Estimates for ideal, clean interfaces

estimated r2SCAN+rVV10 gives ceria (110) (Fm-3m) covered by potassium (110) (Im-3m) (remark: this method failed a lab check: work of separation) a W_sep of 0.96 J m⁻².

estimated r2SCAN+rVV10 gives zinc aluminate (100) (Fd-3m) covered by Zr3O (10-11) (R-3c) (remark: this method failed a lab check: work of separation) a W_sep of 3.48 J m⁻².

estimated r2SCAN+rVV10 gives potassium (110) (Im-3m) covered by ruthenium (0001) (P6_3/mmc) a W_sep of 1.21 J m⁻².

estimated r2SCAN+rVV10 predicts that dititanium oxide (0001) (P-3m1) covered by cobalt monosilicide (111) (P2_13) has a W_sep of 5.48 J m⁻².

estimated r2SCAN+rVV10 gives pentatitanium trisilicide (10-10) (P6_3/mcm) covered by TaNi2 (001) (I4/mmm) a W_sep of 4.68 J m⁻².

estimated r2SCAN+rVV10 predicts that cadmium tin arsenide (110) (I-42d) covered by TiRu (110) (Pm-3m) (remark: this method failed a lab check: work of separation) has a W_sep of 2.59 J m⁻².

estimated r2SCAN+rVV10 gives 6H silicon carbide (0001)B covered by Ti2AlN (0001) (P6_3/mmc) (remark: this method failed a lab check: work of separation) a W_sep of 6.21 J m⁻².

estimated r2SCAN+rVV10 predicts that rock salt-structured potassium bromide (001) with a cadmium (0001) overlayer (remark: this method failed a lab check: a work of adhesion's change between two substrates) has a W_sep of 0.3 J m⁻².

estimated r2SCAN+rVV10 predicts that Zr3Ge (100) (P4_2/n) covered by VTc (110) (Pm-3m) has a W_sep of 3.88 J m⁻².

estimated r2SCAN+rVV10 gives lead sulfide (100) (Fm-3m) covered by manganese dioxide (100) (P4_2/mnm) a W_sep of 0.84 J m⁻².

estimated r2SCAN+rVV10 gives Cmmm Ta5B6(010) on P-1 Ca2V2O7(101) (remark: this method failed a lab check: work of separation) a W_sep of 1.1 J m⁻².

estimated r2SCAN+rVV10 gives magnesium dititanate (001) (Cmcm) covered by dysprosium dihydride (110) (Fm-3m) (remark: this method failed a lab check: work of separation) a W_sep of 1.77 J m⁻².